Estimates, from a fitted model

ML-estimated Vickers hardness H_V [HV]:
Ti3Si0.61Ge0.39C2 is 366
Nb0.49Fe2.51 is 746
Fe₂SrSi₂ is 695
RuLi₃Cd is 162
IrI3 is 164
CrFeAu is 301
CePS is 461
P₀.₂Si₀.₈ is 895
copper(I) antimonide (Cu₃Sb) [Cmcm] is 313
Sr₀.₉₉Te₀.₀₁Al₂Ge₂ is 466
Co₂Ce₄O is 311
HfSnAu is 327
AgSe₃ is 104
Hf3B4 is 2338
HfZrNbTaGe₅Ga [Fm3̄m] is 644
AgDySrS₃ is 229